Machine-learning estimates (not first-principles results).

We ran ML-DFT-r2SCAN on an isolated Te solute atom in Al and found that its heat of solution with respect to the pure elemental solute is 1.79 eV.
When a-Si0.26N0.49H0.25 (density 2.855 g/cm³) is calculated with ML-r2SCAN+rVV10 (remark: a learned potential made the glass), the E-modulus is 229 GPa.
We ran ML-r2SCAN on a learned potential's paths on Cu interstitial migration in Cu7Pd (Fm-3m, cubic) (path: the easiest) and found that its diffusion barrier is 0.14 eV.
When the a-SiO2/a-HfO2 heterostructure with a ternary oxide interlayer of 75 cation% La and 25 cation% W is calculated with ML-DFT-r2SCAN (remark: a learned potential made the glass; this method failed a lab check; the HfO2 is largely crystalline), the Vt shift is -0.503 V.
We ran ML-r2SCAN with HSE06 band edges on Mo_Re in Ga26ReAs27 (F-43m, cubic) (remark: further charges may be stable) and found that its (0/-1) thermodynamic transition level above the valence band edge is 0.63 eV.
When PbBa4Br10 (R-3m, rhombohedral) is calculated with ML-r2SCAN+rVV10 (remark: without LO-TO splitting), the top zone-centre optical mode is 137 cm^-1.
When CrP2 on 6H-SiC(000-1) is calculated with ML-r2SCAN with HSE06 band edges (remark: this method failed a lab check), the n-SBH is 1.09 eV.
We ran ML-r2SCAN+rVV10 on a-H47C25Si16O12 (density 2.309 g/cm³) (remark: a learned potential made the glass) and found that its E-modulus is 126 GPa.
We ran ML-r2SCAN+rVV10 on Cm B4C(010) on Pnma YScO3(001), fit 2 (remark: this method failed a lab check) and found that its W_sep is 2.98 J/m2.
We ran ML-r2SCAN+rVV10 on C17H12Cl2FeO (P-1, triclinic) and found that its bulk modulus B is 12.6 GPa.
When ZnMg3Se4 (I-42m, tetragonal) is calculated with ML-r2SCAN+rVV10, the εs is 7.2.
We ran ML-DFT-PBEsol on Nb3Zr4SN7 (P-3m1, trigonal) and found that its shear modulus G is 109 GPa.
We ran ML-DFT-r2SCAN on W4Nb3ZrMgAg3O24 (Pmm2, orthorhombic) and found that its predicted band gap Eg is 1.52 eV.
We ran ML-DFT-r2SCAN on a-Te48Se46Ga6 (remark: a learned potential made the glass) and found that its static dielectric constant is 24.8.
We ran ML-DFT-r2SCAN on the GaAs(001)–Hf3Si2 interface and found that its interface energy per unit area is 0.52 J/m2.
When the (010) surface of NaHo3Sc3S6 (Imm2) is calculated with ML-DFT-r2SCAN, the work function Φ is 2.26 eV.